# Values estimated by a neural network

Li4BiSc3S8 (R-3m) / ML-DFT-r2SCAN / αV/3 at room temperature 21 ppm/K
Ni16H15CdClAs2O2S (P-1) / ML-r2SCAN+rVV10 / elastic shear modulus 25 GPa
a-Si₀.₅₁Y₀.₃₄Al₀.₁₅O₁.₀₅N₀.₄₇ / an ML model of a learned potential / volumetric mass density 3.7 g cm⁻³
Co₉Si₄P₂ (#121) / ML-r2SCAN, quasi-harmonic to first order / mean linear thermal expansion coefficient at room temperature from r2SCAN 9 ppm/K
K₂CdO₂ (#60), As_O / ML-r2SCAN with HSE06 band edges (remark: further charges may be stable) / (−/0) charge transition level above the VBM 2.2 eV
amorphous La₂O₃-doped Bi₂O₃ (18 mol% La₂O₃) / ML-r2SCAN with HSE06's shift (remark: a learned potential made the glass; this method failed a lab check) / estimated optical gap E_opt from Tauc extrapolation 3.0 eV
LaGaₓSc₁₋ₓO₃ (x = 0.75)/SrHfO₃ interface, coherently strained to (001)-oriented YInO₃ / an ML model of a dielectric-dependent hybrid + spin-orbit coupling (remark: this method failed a lab check) / hole barrier from LaGa₀.₇₅Sc₀.₂₅O₃ into SrHfO₃ 0.5 eV
Na5Hf6AlCu4F40 (P-1) / ML-DFT-r2SCAN / bulk modulus B 41 GPa
BaₓSr₁₋ₓTiO₃ (x = 0.5)/K₀.₅Ag₀.₅Nb₀.₇₅Sb₀.₂₅O₃ interface, coherently strained to (001)-oriented Y₀.₅Bi₀.₅Ga₀.₂₅Lu₀.₇₅O₃ / an ML model of a dielectric-dependent hybrid + spin-orbit coupling (remark: this method failed a lab check) / electron barrier from Ba₀.₅Sr₀.₅TiO₃ into K₀.₅Ag₀.₅Nb₀.₇₅Sb₀.₂₅O₃ -0.5 eV
1L-Bi₂Te₃ on a Cr (110) electrode / ML-r2SCAN+rVV10 with HSE06 band edges (remark: this method failed a lab check) / ΦBn -0.7 eV
BaCuFeO₃ (#7) / ML-r2SCAN+U / bulk modulus B 70 GPa
MgReN₃(001) (#67), from the bulk band edges / ML-DFT-HSE06 / ionization potential (IP) 6.6 eV
rock salt-structured CaO (001)/CuZn (110) interface / ML-r2SCAN+rVV10 with HSE06 band edges / ΦBn 2.9 eV
Pt5Ga3 on InAs(110) / ML-r2SCAN with HSE06 band edges (remark: this method failed a lab check) / ΦBn -0.4 eV
Y₂SrIrO₆ (#12), Y_Sr + Sr_Y antisite pair, charge: 0 / ML-DFT-r2SCAN / E_f (close antisite pair) 0.6 eV
Mn₁₁As₂O₁₆ (#12) / ML-r2SCAN+U, with HSE06's ε∞ / static relative permittivity 13
a-Sb₃₉Ga₃₅Se₂₆ / ML-r2SCAN+rVV10 (remark: a learned potential made the glass) / volumetric mass density 5.5 g cm⁻³
AsSbO2S (P21/c) / ML-r2SCAN+D4 / bulk modulus B 18 GPa
ScIr₃CuB (#191) / ML-DFT-r2SCAN / plasma frequency 4.1 eV
Ti₄PbSiGe₂ (#187) / ML-DFT-r2SCAN / formation energy -0.5 eV/atom
InₓGa₁₋ₓAs (x = 0.875)/In₀.₈₁₂₅Ga₀.₁₈₇₅As₀.₃₇₅Sb₀.₆₂₅ interface, coherently strained to (001)-oriented InAs / ML-HSE06 + spin-orbit coupling (remark: this method failed a lab check) / electron barrier from In₀.₈₇₅Ga₀.₁₂₅As into In₀.₈₁₂₅Ga₀.₁₈₇₅As₀.₃₇₅Sb₀.₆₂₅ 0.4 eV
a-SiO₂-SrO-Al₂O₃ (molar ratio 48.6:40.9:10.5) / an ML model of a learned potential / volumetric mass density 3.3 g cm⁻³
P63/mmc PdTe(10-10) on P42/mnm Bi2MgO6(110) / ML-r2SCAN+rVV10 with HSE06 band edges (remark: this method failed a lab check) / ΦBn -0.8 eV
SrBaYBiO₆ (#20) / ML-DFT-r2SCAN / r2SCAN electronic dielectric constant 4.3
CrO3 (Cm) / ML-r2SCAN+rVV10 / αV/3 at room temperature 22 ppm/K
MgRh/ZnS (001) / ML-DFT-r2SCAN / interface energy 0.1 J m-2
rock salt-structured ZrN (001)/TiAl (101) interface / ML-r2SCAN+rVV10 (remark: this method failed a lab check) / work of separation 2.4 J m-2
La2LuZr5S11 (Cm), (511) surface / ML-DFT-r2SCAN / WF 3.6 eV
SrCoSi(001) (#129) / ML-RPBE / energy of nitrogen adsorption with the revised Perdew–Burke–Ernzerhof (RPBE) functional -0.8 eV
cubic Au (111)/tetragonal CaO₂ (001) stack / ML-r2SCAN+rVV10 with HSE06 band edges (remark: this method failed a lab check) / ΦBn 3.3 eV
InAs/InₓAl₁₋ₓAs (x = 0.625) interface, coherently strained to (001)-oriented AlP₀.₂₅Sb₀.₇₅ / ML-HSE06 + spin-orbit coupling (remark: this method failed a lab check) / electron barrier from InAs into In₀.₆₂₅Al₀.₃₇₅As 0.5 eV
crystalline Sb/a-ZrO₂ stack, with 4.5 O/nm² at the interface / ML-DFT-r2SCAN (remark: a learned potential made the glass; this method failed a lab check) / effective work function (EWF) 4.8 eV